Machine-learning estimates for possibly hypothetical materials (not calculations).

- CsNiGaF6 (space group #74): ML-r²SCAN+U electron band mass 0.74 m_0
- Al3Zn2InTe12Au6 (space group #14): ML-DFT-r2SCAN electron band mass 0.35 m_0
- Ge2H6Te (space group #60): ML-r²SCAN+rVV10 electron band mass 0.63 m_0
- Zn2CrMoO8 (space group #83): ML-DFT-r2SCAN electron band mass 3.0 m_0
- GdBiO3 (space group #48): ML-DFT-r2SCAN electron band mass 0.90 m_0
- Na3HoMo2O6 (space group #129): ML-r²SCAN+U electron band mass 0.53 m_0
- La6TaAsW3O23 (space group #71): ML-DFT-r2SCAN electron band mass 2.8 m_0
- Bi4Te3S3 (space group #166): ML-r²SCAN+rVV10 electron band mass 0.192 m_0
- C8H9NO4Se (space group #15): ML-r²SCAN+rVV10 electron band mass 3.9 m_0
- TbGaO4 (space group #88): ML-r²SCAN+U electron band mass 0.71 m_0
- Cs2Co3InF12 (space group #2): ML-r²SCAN+U electron band mass 15.0 m_0
- Cs3Rb3Bi2F12 (space group #14): ML-DFT-r2SCAN electron band mass 2.50 m_0
- Cs3SbSO3·7H2O (space group #4): ML-DFT-r2SCAN electron band mass 0.61 m_0
- Na4U3HfAs8 (space group R-3m): ML-DFT-r2SCAN electron band mass 6.1 m_0
- SrHfMo2O8 (space group #164): ML-r²SCAN+U electron band mass 1.69 m_0
- KHg2AlTe4 (space group #4): ML-DFT-r2SCAN electron band mass 0.247 m_0
- RbCrP2Se7 (space group #5): ML-r²SCAN+rVV10 electron band mass 1.53 m_0
- Ba2ScThS6 (space group P21/c): ML-r²SCAN+rVV10 electron band mass 0.98 m_0
- FeCrVO6 (space group P42nm): ML-r²SCAN+U electron band mass 3.9 m_0
- Na3P11 (space group #60): ML-DFT-r2SCAN electron band mass 1.34 m_0
- Sr2MgTiS5 (space group #36): ML-DFT-r2SCAN electron band mass 1.45 m_0
- LiSi2N3 (space group #36): ML-DFT-r2SCAN electron band mass 0.68 m_0
- α-WCl6: ML-r²SCAN+rVV10 electron band mass 1.99 m_0
- C7H20ClO2SbSi2 (space group P-1): ML-r²SCAN+rVV10 electron band mass 2.9 m_0